| Compound | Space group | Functional | Remark | Estimated electronic band gap [eV] |
|---|---|---|---|---|
| InPd6Co | P-6m2, #187 | ML-DFT (r2SCAN) | - | 0.00 |
| Ni31Co3Ta3Pr4 | Cm, #8 | ML-revTPSS | 4f levels left out | 0.00 |